# Output of a DFT surrogate for known or invented materials

Ca2CrNiRh2Zn2 (space group P-4m2) by ML-r2SCAN meta-GGA -> plasma frequency ωp 2.86 eV
Ba6Ca3YSn13Au13 (space group P-4m2) by ML-r2SCAN meta-GGA -> plasma frequency ωp 3.18 eV
Ti6IrAs5 (space group P6_3/mmc) by ML-r2SCAN meta-GGA -> plasma frequency ωp 2.14 eV
NpCo3B2 (space group P6/mmm) by ML-r2SCAN meta-GGA -> plasma frequency ωp 3.14 eV
Pd5TlGe (space group P4/mmm) by ML-r2SCAN meta-GGA -> plasma frequency ωp 4.92 eV
Mn24Al2P4C9 (space group Cmmm) by ML-r2SCAN meta-GGA -> plasma frequency ωp 1.56 eV
Fe2PtSc (space group P4/mmm) by ML-r2SCAN meta-GGA -> plasma frequency ωp 4.54 eV
SrIn2Ga3 (space group Cmcm) by ML-r2SCAN meta-GGA -> plasma frequency ωp 4.41 eV
La6PdI8 (space group R-3) by ML-r²SCAN+rVV10 -> plasma frequency ωp 1.00 eV
Y2ScNi8Pd (space group P63mc) by ML-r2SCAN meta-GGA -> plasma frequency ωp 2.63 eV
ZrSc3Zn4O3 (space group P-4m2) by ML-r2SCAN meta-GGA -> plasma frequency ωp 3.59 eV
HfNiZnIn (space group Cmm2) by ML-r2SCAN meta-GGA -> plasma frequency ωp 3.91 eV
Hf2CN (space group I4_1/amd) by ML-r2SCAN meta-GGA -> plasma frequency ωp 6.31 eV
Ta3Mo4 (space group R-3m) by ML-r2SCAN meta-GGA -> plasma frequency ωp 6.55 eV
Y2Rh2Ga (space group C2/c) by ML-r2SCAN meta-GGA -> plasma frequency ωp 2.50 eV
Au5In2Ga (space group I4/mmm) by ML-r2SCAN meta-GGA -> plasma frequency ωp 7.43 eV